Formula, Symmetry, Case, Method, Remark, Result
Hg5SbS4, P3m1, (11-22)-oriented surface, ML-r2SCAN+rVV10, -, specific surface energy 0.29 J/m^2
SrY6HfN8, Fm-3m, -, ML-HSE06 + spin-orbit coupling, -, average electron effective mass 0.240 m_e
Nd2Zn3AlGe4, P-4m2, -, ML-r²SCAN, -, plasma frequency 4.93 eV
monolayer HfSe2 on 1T-TaSe2, -, -, ML-r2SCAN+rVV10 with HSE06 band edges, this method failed a lab check, ΦBn 0.32 eV
Ti14AlGe, Pmmm, -, ML-r²SCAN, without LO-TO splitting, highest-frequency Γ mode without LO–TO splitting 319 cm⁻¹
DyPtGe, Pnma, -, ML-r²SCAN, -, G-modulus 61 GPa
interface between FeNi3 and α-Ga2O3(11-20), -, -, ML-r2SCAN with HSE06 band edges, this method failed a lab check, ΦBn 1.00 eV
tin disulfide monolayer/nickel ditelluride interface, -, -, ML-r2SCAN+rVV10 with HSE06 band edges, this method failed a lab check, ΦBn 0.25 eV
Al2WO5, P2_1/c, -, ML-r2SCAN+rVV10, -, hole mass 3.07 m_e
Ge3Ta on top of amorphous hafnium silicate, -, -, ML-r²SCAN, a learned potential made the glass; this method failed a lab check, "effective gate work function φm,eff 4.56 eV"
MgCdSnPoAs4, P21/c, -, ML-HSE, -, predicted energy band gap 0.61 eV
Ti6Si2B, P-62m, (11-21) surface, an ML model of the study of adsorption in HSE06+D4 (starting from r2SCAN's structures), -, HSE06-D4 adsorption energy of OH -2.92 eV
zirconium triselenide monolayer/graphite interface, -, -, ML-r2SCAN+rVV10 with HSE06 band edges, this method failed a lab check, ΦBn 0.39 eV
film of MgAu(111) on zirconium disilicide (010), -, -, ML-r2SCAN+rVV10, this method failed a lab check, W_sep 2.53 J/m^2
ZrB12SeS3, P-1, -, ML-r2SCAN+D4, -, "isotropic average of the lattice thermal conductivity tensor at room temperature without isotopic disorder (phonon Boltzmann equation, r2SCAN meta-GGA) 36 W m-1 K-1"
HfGe2O6, P-31m, -, ML-HSE, -, high-frequency dielectric constant 3.94
Tm5Mn3Ge, C2/m, (110)-oriented surface, ML-r²SCAN, -, WF 3.11 eV
film of calcium fluoride (110) on orthorhombic bismuth vanadate (010), -, -, ML-r2SCAN+rVV10, this method failed a lab check, W_sep 0.64 J/m^2
film of sodium(100) on CaAg(010), -, -, ML-r2SCAN+rVV10, this method failed a lab check, W_sep 0.61 J/m^2
In2BiSe, P4/mmm, (210)-oriented surface, ML-r²SCAN, -, WF 4.30 eV
Mg3PdCu, Cmcm, (010)-oriented surface, ML-r²SCAN, -, WF 3.53 eV
Zr3ZnO, Cmcm, "neutral O vacancy, O-rich", ML-r²SCAN, -, energy of formation 6.35 eV
PdThS2, P3m1, Sm atom occupying a Pd lattice site, ML-r2SCAN with HSE06 band edges, further charges may be stable; 4f levels left out, trap level Et − Ev (−/0) 1.93 eV
BeCdSi2N4, P3, N vacancy defect, ML-HSE, further charges may be stable, trap level Et − Ev (−/0) 3.86 eV